# Machine-learning estimates for materials that may not exist (not simulated directly)

Formula; Theory; Remark; Material density [g cm⁻³]
amorphous Ti–Al–B–O (24.6 at.% Ti, 6.3 at.% Al, 4.2 at.% B and 64.9 at.% O); ML-r²SCAN+rVV10; a learned potential made the glass; 3.60